These calculated values have been blurred a little, so none is exact

- 4H-SiC in P63mc, F on C's site next to a vacancy of Si: approximate DFT-HSE06 (0/1-) CTL above the VBM 1.85 eV
- ordered Hf0.5Zr0.5O2 in No. 7, C_O–Sc_Hf pair, ordered alloy phase: approximate DFT-HSE06 binding energy of the complex (isolated defects minus complex) for neutral defects 3.03 eV
- monoclinic HfO2 in No. 14, C_O–Ta_Hf pair: approximate DFT-HSE06 (4+/3+) CTL below the CBM 3.11 eV